# Predictions of a model fitted to DFT for known or invented materials (not simulated directly)

Task: estimate the ML-HSE06 + spin-orbit coupling result for the AlP/GaAs₀.₃₁₂₅P₀.₅Sb₀.₁₈₇₅ heterojunction grown on Al₀.₁₂₅Ga₀.₈₇₅As(001) (remark: this method failed a lab check).
Answer: VBO (AlP − GaAs₀.₃₁₂₅P₀.₅Sb₀.₁₈₇₅) -0.98 eV

Q: What does ML-HSE06 + spin-orbit coupling give for the AlAsSb (Sb content 75%)/InGaP (In content 43.75%) heterojunction grown on Si(110) (remark: this method failed a lab check)?
A: The VBO (AlAs₀.₂₅Sb₀.₇₅ − In₀.₄₃₇₅Ga₀.₅₆₂₅P) is 1.00 eV.

Task: estimate the ML-HSE06 + spin-orbit coupling result for In0.0625Al0.8125Ga0.125P/AlAs0.5625P0.4375 on AlAs0.4375P0.5625(001) (remark: this method failed a lab check).
Answer: VBO (In₀.₀₆₂₅Al₀.₈₁₂₅Ga₀.₁₂₅P − AlAs₀.₅₆₂₅P₀.₄₃₇₅) -0.17 eV

Q: What does ML-HSE06 + spin-orbit coupling give for the InGaAs (In content 50%)/AlGaAs (Al content 18.75%) heterojunction grown on GaP(110) (remark: this method failed a lab check)?
A: The VBO (In₀.₅Ga₀.₅As − Al₀.₁₈₇₅Ga₀.₈₁₂₅As) is 0.34 eV.

Task: estimate the ML-HSE06 + spin-orbit coupling result for the SiGe (Ge content 84.375%)/SiSn (Sn content 6.25%) heterojunction grown on Si₀.₅₆₂₅Ge₀.₄₃₇₅(001) (remark: this method failed a lab check).
Answer: VBO (Si₀.₁₅₆₂₅Ge₀.₈₄₃₇₅ − Si₀.₉₃₇₅Sn₀.₀₆₂₅) 0.58 eV

Q: What does ML-HSE06 + spin-orbit coupling give for the ZnSeTe (Te content 31.25%)/InP heterojunction grown on InP(001) (remark: this method failed a lab check)?
A: The VBO (ZnSe₀.₆₈₇₅Te₀.₃₁₂₅ − InP) is 0.06 eV.

Q: What does ML-HSE06 + spin-orbit coupling give for the ZnSe/InGaP (In content 93.75%) heterojunction grown on GaAs(001) (remark: this method failed a lab check)?
A: The VBO (ZnSe − In₀.₉₃₇₅Ga₀.₀₆₂₅P) is -0.55 eV.

Q: What does ML-HSE06 + spin-orbit coupling give for the SiGe (Ge content 81.25%)/SiGe (Ge content 84.375%) heterojunction grown on Si₀.₇₅Ge₀.₂₅(001) (remark: this method failed a lab check)?
A: The VBO (Si₀.₁₈₇₅Ge₀.₈₁₂₅ − Si₀.₁₅₆₂₅Ge₀.₈₄₃₇₅) is -0.03 eV.

Q: What does ML-HSE06 + spin-orbit coupling give for the GaSb/InAlAs (In content 56.25%) heterojunction grown on InP(001) (remark: this method failed a lab check)?
A: The VBO (GaSb − In₀.₅₆₂₅Al₀.₄₃₇₅As) is 1.10 eV.

Task: estimate the ML-HSE06 + spin-orbit coupling result for the CdMgS (Cd content 75%)/InAlAs (In content 25%) heterojunction grown on In₀.₂₅Al₀.₇₅As(001) (remark: this method failed a lab check).
Answer: VBO (Cd₀.₇₅Mg₀.₂₅S − In₀.₂₅Al₀.₇₅As) -1.35 eV

Q: What does ML-HSE06 + spin-orbit coupling give for the GaAs/AlGaAs (Al content 81.25%) heterojunction grown on GaP(110) (remark: this method failed a lab check)?
A: The VBO (GaAs − Al₀.₈₁₂₅Ga₀.₁₈₇₅As) is 0.50 eV.

Task: estimate the ML-HSE06 + spin-orbit coupling result for the Ge/InGaP (In content 18.75%) heterojunction grown on GaAs(001) (remark: this method failed a lab check).
Answer: VBO (Ge − In₀.₁₈₇₅Ga₀.₈₁₂₅P) 0.90 eV